Neither calculated nor measured, every value below is a machine-learned model's estimate of what the named method would find. Some random noise has been added.

If you need the work of separation for Sn(100) on V-ended 211 MAX-type V2AlC(0001) with 11.3 atoms/nm² of S between them (remark: not checked against measurements), estimated r2SCAN gives about 0.1 J/m2.
We report the estimated HSE06 binding energy (drop in energy from two distant neutral defects to one neutral pair) for a vacant O site and the F-on-O substitution in adjacent positions in the Si2N2O lattice as 1.06 eV.
Method: estimated HSE06; property: binding energy (neutral pair relative to its separate neutral parts, positive if bound); structure: an interstitial Pd atom in the first coordination shell of Ti on a host lattice site in germanium; value: 1.8 eV.
For a system consisting of the nearest-neighbour configuration of Ni substituting for Si and one Ga atom in place of a host Si atom in SiGe, ordered as zinc blende (the real alloy is random), the estimated HSE06 neutral complex binding energy is 0.12 eV.
Estimated r2SCAN | the B interstitial at the junction of Sn and Si(001) (remark: an idealized interface) | segregation energy (dopant energy at the best interface site minus that inside the semiconductor) | -2.4 eV
Estimated r2SCAN predicts the work of adhesion (energy per area to part the interface into relaxed surfaces, leaving the impurity where the energy is lower) for the interface between Cu(001) and aluminium diboride-type MgB2(10-11) containing Zr at a coverage of 3/4 ML (remark: not checked against measurements) to be 3.32 J/m².
With exchange and correlation described by estimated r2SCAN, the bulk-to-interface segregation energy for an extra Ni atom between lattice sites at the SiGe(001) face beneath a layer of Bi (remark: an idealized interface) is about -0.6 eV.
